Estimates, from a fitted model

Columns: ML-estimated Debye temperature [K]; ML-estimated heat of formation [eV/at.]; ML-estimated total thermal conductivity [W/m·K]; ML-estimated α_L [×10⁻⁶ K⁻¹]
CeFe11Mo (#139), 360, -0.02, 8, 10
Lu0.94Sc0.06MnSi, 340, -0.63, 3.6, 12
AuLa5Ru3, 160, -0.41, 2.5, 11
Pd0.34Rh0.66, 420, 0.02, 110, 9
CoMo8, 430, 0.01, 23, 7.4
Eu2Ga2Mo21Sm9, 250, -0.05, 10, 9
NiSr3, 150, -0.05, 3.6, 26
CaCSn (P63mc), 310, -0.21, 14, 13